Rough figures, taken from calculations and perturbed at random.

[approximate hybrid DFT (HSE06)] The complex binding energy (positive if bound) for neutral pair from neutral constituents for Ga on Al's site next to Y on Al's site in wurtzite AlN (P63mc) is about 0.08 eV.
For reference, the approximate DFT (r2SCAN) E(0/1−) - E<sub>VBM</sub> for the La<sub>Ca</sub> defect in fluorite calcium fluoride (remark: the host may rearrange around La_Ca(-1)) is 8.14 eV.
The approximate PBE0 functional places the complex binding energy (positive if bound) for B<sub>Si</sub><sup>0</sup> + C<sub>Si</sub><sup>0</sup> ⇌ (B<sub>Si</sub>-C<sub>Si</sub>)<sup>0</sup> for the B<sub>Si</sub>–C<sub>Si</sub> pair in β-silicon nitride at 0.23 eV.
Using approximate DFT (r2SCAN), we find that the E<sub>seg</sub> (relative to bulk GaAs) for Al<sub>0.5</sub>Ga<sub>0.5</sub>As on GaAs(001) with Cu incorporated interstitially at the interface (areal density 1.56 × 10¹⁴ cm⁻²) is -0.2 eV.
Method: approximate r2SCAN with HSE06 band edges; property: n-type SBH; structure: ZnO (0001) with an ErAu overlayer (remark: this method failed its lab check; 4f levels left out); value: about 0.1 eV.
For Si<sub>0.5</sub>Ge<sub>0.5</sub> on (110) Si with N substitution for either Ge or Si at the interface (areal density 1.19 × 10¹⁴ cm⁻²) (remark: another sort of site lies lower; the alloy is an ordered stand-in), we find the approximate hybrid DFT (HSE06) E<sub>seg</sub> (relative to bulk Si<sub>0.5</sub>Ge<sub>0.5</sub>) to be about 0.02 eV.
For monoclinic Ta<sub>2</sub>O<sub>5</sub> (110)/cubic LiBr (100), we find the approximate r2SCAN+rVV10 with HSE06 band edges VBM of Ta<sub>2</sub>O<sub>5</sub> relative to LiBr to be -1.0 eV.
[approximate HSE06 + spin-orbit coupling] The VBM of In<sub>0.1875</sub>Ga<sub>0.8125</sub>As relative to AlAs<sub>0.5625</sub>P<sub>0.4375</sub> for an In<sub>x</sub>Ga<sub>1−x</sub>As (x = 0.1875)/AlAs<sub>1−x</sub>P<sub>x</sub> (x = 0.4375) heterostructure, coherently strained to (001)-oriented GaAs is about 0.8 eV.
The short answer is that the approximate hybrid DFT (HSE06) highest transition-state energy among solute hops for Vac<sub>O</sub>-mediated N<sub>O</sub> diffusion in bixbyite scandium oxide (Ia-3, q = -1) is about 2.7 eV.
Evaluating the energy of segregation per defect for a Σ5(310) Cu GB with S_i at site 2 with approximate DFT (r2SCAN) gives -0.9 eV.
As for Al- or Ga-site Sn at the Al<sub>0.5</sub>Ga<sub>0.5</sub>As-on-GaAs(001) interface (areal density 1.56 × 10¹⁴ cm⁻²), the E<sub>seg</sub> (relative to bulk Al<sub>0.5</sub>Ga<sub>0.5</sub>As) with approximate hybrid DFT (HSE06) comes out at about 0.01 eV.
Entry for Vac<sub>Al</sub>-mediated Ca<sub>Al</sub> diffusion in θ-alumina (C2/m, q = -4) (remark: r2SCAN's barrier changed by +0.33 eV from the smaller supercell to the larger, so it may not be converged in the cell's size): approximate hybrid DFT (HSE06) highest transition-state energy among solute hops = 2.04 eV.
